Estimates for ideal, clean interfaces

pyroxene-type BiGaO3(010)/M'-GdTaO4(001) junction | ML-predicted r2SCAN+rVV10 | interfacial work of separation 0.47 J m⁻²
cubic BaMoO3(110)/body-centered tetragonal In(101) junction | ML-predicted r2SCAN+rVV10 | interfacial work of separation 0.73 J m⁻²
rock-salt LuN(100)/cubic NaBr(100) junction | ML-predicted r2SCAN+rVV10 | interfacial work of separation 0.37 J m⁻²
NbSi2(0001)/Ir(001) interface | ML-predicted r2SCAN+rVV10 (remark: this method has passed no lab check, and failed one on pairs that react) | interfacial work of separation 5.42 J m⁻²
Cmcm CaAg(001) on P-3m1 La2O3(0001) | ML-predicted r2SCAN+rVV10 (remark: this method failed a lab check: work of separation) | interfacial work of separation 0.98 J m⁻²
Im-3m W(110) on C2/m Ni3Sn4(001) | ML-predicted r2SCAN+rVV10 | interfacial work of separation 3.54 J m⁻²
I41/amd YSi2(001) on Pm-3m BaSnO3(100) | ML-predicted r2SCAN+rVV10 (remark: this method failed a lab check: work of separation) | interfacial work of separation 1.51 J m⁻²
cubic HfRu(100)/cementite-type Cr3C(011) junction | ML-predicted r2SCAN+rVV10 | interfacial work of separation 5.08 J m⁻²
P4132 Mo3Al2C(100) on Pm-3m HoRh(100) | ML-predicted r2SCAN+rVV10 | interfacial work of separation 4.67 J m⁻²
cubic CsCl(110)/cubic PbS(100) junction | ML-predicted r2SCAN+rVV10 | interfacial work of separation 0.29 J m⁻²
diamond-type C(111)/TiAl(101) interface | ML-predicted r2SCAN+rVV10 (remark: this method failed its lab check) | interfacial work of separation 2.19 J m⁻²
C2/m Ni3Sn4(20-1) on Pm-3m TmAu(100) | ML-predicted r2SCAN+rVV10 | interfacial work of separation 2.83 J m⁻²
hexagonal Ti2AlC(0001)/cubic GaSb(110) junction | ML-predicted r2SCAN+rVV10 (remark: this method failed a lab check: work of separation) | interfacial work of separation 2.8 J m⁻²
spinel ZnAl2S4(110)/rhombohedral AlF3(11-20) junction | ML-predicted r2SCAN+rVV10 | interfacial work of separation 0.91 J m⁻²
rhombohedral Bi(01-12)/cubic ScB12(100) junction | ML-predicted r2SCAN+rVV10 | interfacial work of separation 1.28 J m⁻²
Hf(0001) on HfGeO4(001) (scheelite structure) | ML-predicted r2SCAN+rVV10 (remark: this method failed a lab check: a work of adhesion's change between two substrates) | interfacial work of separation 3.58 J m⁻²